Machine-learning estimates (not first-principles results)

Formula	Symmetry	System	Theory	Remark	Transition level above valence band (0/-1) [eV]
Cu2ZnSnSeS3	P1	substitutional Br impurity at the Se site (Br_Se)	ML-HSE06 hybrid DFT	further charges may be stable	1.1